Surrogate-model predictions

| formula | method | remark | separation work [J/m^2] |
|---|---|---|---|
| NbC(100) (Fm$\bar{3}$m)/LaGa$_2$(10$\bar{1}$1) (P6/mmm) junction | ML-r²SCAN+rVV10 | - | 1.5 |
| P213 CoSi(110) on I-42d CuGaSe2(110) | ML-r²SCAN+rVV10 | this method failed a lab check: work of separation | 1.2 |
| P63/mmc MnAs(10-10) on I41/a SrWO4(001) | ML-r²SCAN+rVV10 | this method failed a lab check: work of separation | 0.5 |
| NbIr(101) (P4/mmm)/ScAl$_3$(100) (Pm$\bar{3}$m) junction | ML-r²SCAN+rVV10 | - | 4 |